crystal & space group & system & theory & remark & result \\
\hline
PdAs2 (110) on FeSe2 (101) & - & - & ML-r2SCAN+rVV10 & this method failed a lab check & ideal work of separation 1.12 J/m2 \\
rhombohedral P & R-3m & Ba at infinite dilution & ML-r2SCAN+rVV10 & - & solution energy relative to the elemental solute 1.00 eV \\